Estimates, from a fitted model

Columns: ML-estimated highest phonon frequency ω_max [cm⁻¹]; ML-estimated heat conductivity [W/(m K)]; ML-estimated formation energy [eV/atom]; ML-estimated polycrystalline bulk modulus [gigapascals]
Bi1.71Sb0.29Te3 is 142 1.2 -0.15 37
KMnC2 is 1514 9 0.11 48
LiLaO2 is 564 2.9 -3.13 100
Mg2InSbO6 is 708 8 -2.35 160
F-43m Fe0.8559Cd0.0951Ag0.0141S is 389 2.8 -0.56 68
ZrIrGe4 is 269 9 -0.52 140
La2Cu4O7 is 606 3.5 -1.93 120
Si2As is 490 26 -0.12 55
Li3PtBrO3 is 663 2.7 -1.55 55
Co(SH)2 is 2505 4.3 -0.34 29
Si0.93Ge0.07 is 522 40 -0.05 90
ZnMoH2O5 is 2338 1.9 -1.63 45
Tl1.5Te3Bi0.5 is 157 0.53 -0.21 28
CuBiSbO5 is 754 3.0 -1.33 90
monoclinic Fe2Al2GeO8 (C2/m) is 846 5.4 -2.42 180
SrTe2 is 174 1.4 -1.29 36
Cs2SnF6 is 564 1.7 -2.98 18
Eu0.3Co0.7O is 568 3.5 -1.92 120
Mg2As0.63P1.37O7 is 1212 3.6 -2.68 110
NaAgN2 is 1389 3.4 0.21 35
NTa9O25 is 1148 3.2 -2.86 190
triclinic K2Co(WO4)2 (P-1) is 954 1.9 -2.17 54
RbAlH4 is 1845 2.6 -0.29 10
KNi2AuC2 is 1382 10 0.11 58